Predictions of a model fitted to DFT for real and hypothetical materials (not simulated directly).

Within ML-r²SCAN+rVV10, Pnma YAlO3(100) on I4122 CdAs2(100) (remark: this method failed a lab check) is found to have an ideal work of separation (W_sep) of 0.8 J/m².
Within ML-r²SCAN with HSE06's shift, MgSiON glass (22.9 at.% Mg, 22 at.% Si, 32 at.% O and 23.2 at.% N) (remark: a learned potential made the glass; this method failed a lab check) is found to have a predicted band gap energy by the Tauc method of 4.7 eV.
Within ML-r²SCAN+rVV10, aluminum potassium silicon boron oxide glass (Al0.44K0.28Si0.16B0.12O1.3) (remark: a learned potential made the glass) is found to have a material density of 2.3 g/cc.
Within ML-r²SCAN with HSE06's shift, amorphous Si80B11Hf9 oxynitride with 49% N (remark: a learned potential made the glass; this method failed a lab check) is found to have a predicted band gap energy by the Tauc method of 4.3 eV.
RbNdS2 (10-14) (R-3m) deposited on CuGaO2 (10-10) (P63/mmc) was studied in ML-r²SCAN+rVV10 with HSE06 band edges (remark: 4f levels left out), where its hole barrier from RbNdS2 into CuGaO2 equals 0.1 eV.
Bi/S site exchange in tetragonal YBiOS2 (P4/nmm) (charge: 0) was studied in ML-r2SCAN meta-GGA, where its ΔE for site exchange of a nearby atom pair equals 3.4 eV.
Within ML-r²SCAN with HSE06 band edges, V3B2/Ga2AsSb (001) (remark: this method failed a lab check) is found to have a Schottky barrier height for electrons of 0.2 eV.
ML MoS2 on a RuAl (110) electrode was studied in ML-r²SCAN+rVV10, where its unrelaxed W_sep equals 1.6 J/m².
MgZnScAlS5 (P21/m) was studied in ML-DD-r²SCANH with spin-orbit coupling, where its predicted E_g equals 3.2 eV.
Within ML-r²SCAN with HSE06 band edges, ScAg/AlGaN2 (000-1) (remark: this method failed a lab check) is found to have a Schottky barrier height for electrons of 1.3 eV.
tetragonal Li4LaGdY2F16 (P-4) was studied in ML-r2SCAN meta-GGA, where its formation enthalpy equals -3.9 eV atom⁻¹.
Within ML-r²SCAN+U, triclinic Ni2In2O5 (P-1) is found to have a predicted E_g of 1.5 eV.
Within ML-r2SCAN meta-GGA, orthorhombic MnGe3O6 (Immm) (remark: without LO-TO splitting) is found to have a highest-frequency Γ mode without LO–TO splitting of 761 cm⁻¹.
aluminum silicon calcium oxide glass (Al0.75Si0.15Ca0.1O1.525) was studied in ML-r²SCAN+rVV10 (remark: a learned potential made the glass), where its energy of formation ΔE_f equals -3.2 eV atom⁻¹.
a ZnS (100) (F-43m)/ZrO2 (101) (P42/nmc) stack was studied in ML-r²SCAN+rVV10 (remark: this method failed a lab check), where its ideal work of separation (W_sep) equals 0.8 J/m².
Ti2Ga/β-Ga2O3 (-201) was studied in ML-r²SCAN with HSE06 band edges (remark: this method failed a lab check), where its Schottky barrier height for electrons equals -0.3 eV.
triclinic CdInAlOSe3 (P1) was studied in ML-r²SCAN+rVV10, where its predicted E_g equals 1.5 eV.
the Pd impurity in Ti at T = 650 K was studied in ML-r2SCAN meta-GGA, where its ΔG_seg at grain boundaries equals -0.3 eV.
A dilute Pt solute in Bi (R-3m) was studied in ML-r²SCAN+rVV10, where its solution energy E_sol (elemental solute reference) equals 0.7 eV.
A molybdenum self-interstitial in rhombohedral Ta2Mo3O14 (R-3m) (at the defect's most favorable μ limit) was studied in ML-r²SCAN with HSE06 band edges (remark: further charges may be stable), where its defect formation energy at mid-gap equals -0.3 eV.
The (010) surface of Cd2SiS4 (Fddd) (from the bulk band edges) was studied in ML-r2SCAN meta-GGA, where its ionization energy equals 6.9 eV.
Within ML-HSE06 hybrid DFT, a (01-11)-oriented trigonal K2(NH3)2B12H12 surface (P-3m1) (from the bulk band edges) is found to have an ionization energy of 7.8 eV.
Within ML-BEEF-vdW, on RPBE's structures, the (001) surface of Ti5Rh2B8 (Immm) is found to have an adsorption energy ΔE_C calculated with the BEEF-vdW functional of 1.3 eV.
Within ML-r²SCAN+rVV10, a (110)-oriented monoclinic Ti8IrSi2 surface (C2/m) is found to have a surface energy of 2.3 J/m².
Within ML-r²SCAN+rVV10, the (31-1) surface of MgP2 (C2/m) is found to have an ionization energy of 4.4 eV.
Within ML-r²SCAN+rVV10 with HSE06 band edges, W (110) on a SiC (110) (zinc blende structure) substrate is found to have a Schottky barrier height for electrons of 0.5 eV.
orthorhombic Rb10Si6Rh9 (Pnma) was studied in ML-r2SCAN meta-GGA, where its free-carrier plasma frequency equals 1.4 eV.
HgCdTe (25% Hg)/CdTe (substrate: CdTe(110)) was studied in ML-HSE06 with spin–orbit coupling (remark: this method failed a lab check), where its electron barrier from Hg0.25Cd0.75Te into CdTe equals 0.3 eV.
TiAl(101) on AlPO4(10−12) (berlinite structure) was studied in ML-r²SCAN+rVV10 with HSE06 band edges, where its Schottky barrier height for electrons equals 2.6 eV.
orthorhombic La4Ga3Sn2Au (Fmmm) was studied in ML-r²SCAN+rVV10, where its bulk modulus B equals 68 GPa.
The (100) surface of TiMn5Al4 (P4/mmm) was studied in ML-r2SCAN meta-GGA, where its surface energy equals 1.8 J/m².
In0.4375Ga0.5625As0.9375P0.0625/In0.5625Al0.4375As0.5Sb0.5 (substrate: InP(001)) was studied in ML-HSE06 with spin–orbit coupling (remark: this method failed a lab check), where its electron barrier from In0.4375Ga0.5625As0.9375P0.0625 into In0.5625Al0.4375As0.5Sb0.5 equals 0.7 eV.